Predictions of a model fitted to DFT (not calculations):

Ba5RaO6 (C2/m), O migration by the vacancy mechanism, charge: -2, path: the easiest by ML-r2SCAN on a learned potential's paths → migration barrier 0.78 eV
HfTa10Nb3C7 (#143), migration of the C interstitial, path: the easiest by ML-r2SCAN on a learned potential's paths → migration barrier 2.01 eV
In3Ga27Rh2O48 (#1), migration of the O vacancy, ion charge: -2, path: the easiest by ML-HSE06 on a learned potential's paths → migration barrier 1.47 eV
Nd3Si2S8I (C2/c), I migration by the vacancy mechanism, charge: -1, path: the easiest by ML-HSE06 on a learned potential's paths → migration barrier 1.58 eV
TlIn5S6 (#11), migration of the S interstitial, path: the easiest by ML-r2SCAN+rVV10 on a learned potential's paths → migration barrier 1.38 eV
YSbS3 (P21/m), Sb migration by the vacancy mechanism, charge: 1, path: the easiest by ML-r2SCAN on a learned potential's paths → migration barrier 1.16 eV
MgIrGa (#24), migration of the Ir vacancy, path: the easiest by ML-r2SCAN on a learned potential's paths → migration barrier 2.36 eV
Cu2CSe3 (#36), migration of the Se interstitial, path: the easiest by ML-r2SCAN on a learned potential's paths → migration barrier 0.38 eV
La3P2Sn (#65), migration of the La interstitial, path: the easiest by ML-r2SCAN on a learned potential's paths → migration barrier 0.75 eV
SiC3 (#216), migration of the Si vacancy, ion charge: 2, path: the easiest by ML-HSE06 on a learned potential's paths → migration barrier 1.61 eV
Ba2Sr2Sb2S (I4/mmm), Sb migration by the vacancy mechanism, charge: 1, path: the easiest by ML-HSE06 on a learned potential's paths → migration barrier 1.31 eV
Sr3Mg8CdTe4Se8 (#2), migration of the Se interstitial, path: the easiest by ML-HSE06 on a learned potential's paths → migration barrier 0.63 eV
Ge4SiS6 (Cc), Ge migration by the vacancy mechanism, charge: 2, path: the easiest by ML-r2SCAN on a learned potential's paths → migration barrier 0.75 eV
Mg3P2O8 (#64), migration of the Mg vacancy, ion charge: 2, path: the easiest by ML-HSE06 on a learned potential's paths → migration barrier 1.23 eV
AcScO3 (#62), migration of the Ac vacancy, ion charge: 3, path: the easiest by ML-r2SCAN+U on a learned potential's paths → migration barrier 3.72 eV
Al (#194), migration of the Al interstitial, path: the easiest by ML-r2SCAN on a learned potential's paths → migration barrier 0.12 eV
CuAuSe2 (#122), migration of the Cu interstitial, path: the easiest by ML-r2SCAN on a learned potential's paths → migration barrier 0.10 eV
monoclinic ZnAs2, migration of the Zn interstitial, path: the easiest by ML-r2SCAN on a learned potential's paths → migration barrier 0.49 eV
ZrO2 (#136), migration of the O vacancy, path: the easiest by ML-r2SCAN on a learned potential's paths → migration barrier 1.11 eV
Ca5Ta4Se15 (P-3m1), Se migration by the vacancy mechanism, charge: -2, path: the easiest by ML-r2SCAN on a learned potential's paths → migration barrier 1.08 eV
CsC3ON3 (#14), migration of the N vacancy, ion charge: 2, path: the easiest by ML-HSE06 on a learned potential's paths → migration barrier 0.86 eV
RbSb5S8 (Pbca), S migration by the interstitial mechanism, path: the easiest by ML-HSE06 on a learned potential's paths → migration barrier 0.59 eV
Hf7Co2As2 (#44), migration of the Hf interstitial, path: the easiest by ML-r2SCAN+rVV10 on a learned potential's paths → migration barrier 0.81 eV
MgNiZrO4 (#51), migration of the Zr interstitial, ion charge: 1, path: the easiest by ML-r2SCAN+U on a learned potential's paths → migration barrier 1.97 eV
Zn3BeTe4 (#121), migration of the Te vacancy, ion charge: -2, path: the easiest by ML-HSE06 on a learned potential's paths → migration barrier 1.66 eV
Bi2O3 (#164), migration of the O vacancy, ion charge: -2, path: the easiest by ML-r2SCAN on a learned potential's paths → migration barrier 0.57 eV
Lu15ScO24 (#5), migration of the Lu vacancy, ion charge: 3, path: the easiest by ML-HSE06 on a learned potential's paths → migration barrier 2.52 eV
Ga2O3 (#169), migration of the O interstitial, path: the easiest by ML-HSE06 on a learned potential's paths → migration barrier 1.02 eV
MgYAgTe2S (Cmcm), Ag migration by the interstitial mechanism, charge: 1, path: the easiest by ML-r2SCAN on a learned potential's paths → migration barrier 0.23 eV
La2O3 (Ia-3), La migration by the interstitial mechanism, charge: 3, path: the easiest by ML-HSE06 on a learned potential's paths → migration barrier 1.13 eV
AgScO2 (#166), migration of the Ag vacancy, ion charge: 1, path: the easiest by ML-HSE06 on a learned potential's paths → migration barrier 0.63 eV
Re4FeSi (R-3m), Si migration by the vacancy mechanism, path: the easiest by ML-HSE06 on a learned potential's paths → migration barrier 1.85 eV